Surrogate-model predictions

## TiSi2(010) (Fddd)/cubic YPd3(111) interface
surrogate r²SCAN+rVV10 results
interfacial work of separation: 3.11 J/m2

## ε-GaSe(0001)/cubic BAs(110) interface
surrogate r²SCAN+rVV10 results
interfacial work of separation: 0.28 J/m2

## hexagonal WC(11-20)/L12 VIr3(100) interface
surrogate r²SCAN+rVV10 results
interfacial work of separation: 5.58 J/m2

## cubic Pd13Te3(111)/cubic LuRh2(111) interface
surrogate r²SCAN+rVV10 results
interfacial work of separation: 4.02 J/m2

## cubic Ni3Ge(100)/tetragonal Cr5B3(001) interface
surrogate r²SCAN+rVV10 results
interfacial work of separation: 6.29 J/m2

## MAX-phase V2GaC(0001)/cubic Ca3SnO(110) interface
surrogate r²SCAN+rVV10 results
remark: this method failed a lab check: work of separation
interfacial work of separation: 1.58 J/m2

## hexagonal LiPd(10-11)/η′-Cu6Sn5(001) interface
surrogate r²SCAN+rVV10 results
interfacial work of separation: 2.22 J/m2

## MoSi2-type TaNi2(001)/wurtz-stannite Cu2ZnSiS4(110) interface
surrogate r²SCAN+rVV10 results
remark: this method failed a lab check: work of separation
interfacial work of separation: 2.05 J/m2

## Pm-3m BaNbO3(100) on P-3m1 Ag2F(10-10)
surrogate r²SCAN+rVV10 results
interfacial work of separation: 2.13 J/m2

## orthorhombic BaZnF4(010)/rhombohedral RbTmS2(0001) interface
surrogate r²SCAN+rVV10 results
interfacial work of separation: 0.25 J/m2

## cubic MgAl2O4(110)/columbite CaNb2O6(100) interface
surrogate r²SCAN+rVV10 results
interfacial work of separation: 0.93 J/m2

## P-62m TaN(11-20) on Pnma GdAlO3(001)
surrogate r²SCAN+rVV10 results
remark: this method failed a lab check: work of separation
interfacial work of separation: 1.73 J/m2

## tetragonal FePt(001)/bcc Nb(110) interface
surrogate r²SCAN+rVV10 results
interfacial work of separation: 5.51 J/m2

## orthorhombic Ir2Si(001)/rhombohedral LaCuO3(10-14) interface
surrogate r²SCAN+rVV10 results
interfacial work of separation: 3.04 J/m2

## rhombohedral BiFeO3(11-20)/cubic LuNiSb(110) interface
surrogate r²SCAN+rVV10 results
interfacial work of separation: 2.31 J/m2

## Pnma CaZrO3(010) on P-42m AgIn5Se8(001)
surrogate r²SCAN+rVV10 results
interfacial work of separation: 0.72 J/m2

## tetragonal V3B2(100)/post-perovskite CaPtO3(010) interface
surrogate r²SCAN+rVV10 results
remark: this method failed a lab check: work of separation
interfacial work of separation: 5.95 J/m2

## anti-ThCr2Si2-type Gd2BiO2(103)/cubic TbHg(100) interface
surrogate r²SCAN+rVV10 results
interfacial work of separation: 2.01 J/m2

## cubic DyH2(110)/tetragonal MgF2(100) interface
surrogate r²SCAN+rVV10 results
remark: this method failed a lab check: work of separation
interfacial work of separation: 0.73 J/m2

## C15 NdPt2(110)/cubic YIr2(110) interface
surrogate r²SCAN+rVV10 results
interfacial work of separation: 4.45 J/m2

## orthorhombic Sr2Ta2O7(010)/cubic CeO2(110) interface
surrogate r²SCAN+rVV10 results
interfacial work of separation: 1.93 J/m2

## cubic LaB6(111)/cubic LuMg(111) interface
surrogate r²SCAN+rVV10 results
interfacial work of separation: 2.03 J/m2

## hexagonal PtSn(10-10)/rhombohedral CdCN2(11-20) interface
surrogate r²SCAN+rVV10 results
remark: this method failed a lab check: work of separation
interfacial work of separation: 0.94 J/m2

## monoclinic MoO2(10-1)/orthorhombic PdGe(011) interface
surrogate r²SCAN+rVV10 results
interfacial work of separation: 0.96 J/m2

## P6/mmm YSi2(11-20) on R-3m NiCl2(0001)
surrogate r²SCAN+rVV10 results
remark: this method failed a lab check: work of separation
interfacial work of separation: 0.33 J/m2

## 6H SiC(0001)B/rhombohedral MoS2(0001) interface
surrogate r²SCAN+rVV10 results
interfacial work of separation: 0.64 J/m2

## hexagonal ScTe(10-10)/cubic FeCo(110) interface
surrogate r²SCAN+rVV10 results
interfacial work of separation: 1.47 J/m2

## Pm-3m RbCaF3(110) on Pm-3m CsBr(110)
surrogate r²SCAN+rVV10 results
interfacial work of separation: 0.61 J/m2

## β′-NbRu(101)/rhombohedral KErTe2(0001) interface
surrogate r²SCAN+rVV10 results
remark: this method failed a lab check: work of separation
interfacial work of separation: 0.37 J/m2

## bcc V(110)/trigonal TiSe2(0001) interface
surrogate r²SCAN+rVV10 results
interfacial work of separation: 2.41 J/m2

## rock-salt HoS(100)/cubic HfW2(100) interface
surrogate r²SCAN+rVV10 results
interfacial work of separation: 2.74 J/m2

## cubic ScPdSb(100)/half-Heusler DyNiSb(100) interface
surrogate r²SCAN+rVV10 results
interfacial work of separation: 2.64 J/m2